# Learned estimates of DFT results for real and hypothetical materials (not calculations)

crystal; space group; method; coefficient of direct absorption for 589 nm light [per μm]
C₇H₁₈Br₂N₄OPdS; P1̄; ML-r2SCAN+rVV10 shifted to the HSE06 gap; 0.0
ScAg₂SbO₅; C2; ML-r2SCAN shifted to the HSE06 gap; 0.1
AuS₂; P1̄; ML-r2SCAN+rVV10 shifted to the HSE06 gap; 23.8
C₂H₈AuClO₄S₂; C2/c; ML-r2SCAN+rVV10 shifted to the HSE06 gap; 0.0
Ga₁₆H₈BrClF₃PO; P1̄; ML-r2SCAN+rVV10 shifted to the HSE06 gap; 5.9
OsSr₃LiO₆; C2; ML-r2SCAN shifted to the HSE06 gap; 0.0
AgV₃I₅; Pnna; ML-r2SCAN+rVV10 shifted to the HSE06 gap; 0.0
Fr2PuI2Br2Cl2; Pmn21; ML-r2SCAN+U+rVV10 shifted to the HSE06 gap; 2.9
AlMgSeTe; R3m; ML-r2SCAN+rVV10 shifted to the HSE06 gap; 0.1
CrNaCs₂Cl₆; Fm3̄m; ML-r2SCAN+U+rVV10 shifted to the HSE06 gap; 0.0
SnGeS₄; I4̄2m; ML-r2SCAN+rVV10 shifted to the HSE06 gap; 0.0
Cs2Cu3NiF10; P-1; ML-r2SCAN+U shifted to the HSE06 gap; 0.0
Tl₃LaB₂O₆; P3̄m1; ML-r2SCAN shifted to the HSE06 gap; 0.0
GaTaAs2O8; Cmmm; ML-r2SCAN shifted to the HSE06 gap; 0.0
potassium yttrium double sulfate (KY(SO₄)₂); P2₁/c; ML-r2SCAN shifted to the HSE06 gap; 0.0
BiSb₂S₃Cl₃; Pnma; ML-r2SCAN+rVV10 shifted to the HSE06 gap; 0.0